Values estimated by a neural network for real and hypothetical materials (not calculations).

Cs2PdF6 in P63mc was studied in ML-r2SCAN meta-GGA, where its energy difference between the first and second conduction bands equals 0.00 eV.
Zn₆Ba₂Ge₃ in P6̄2m, No. 189 was studied in ML-r2SCAN meta-GGA, where its Poisson's ratio equals 0.234.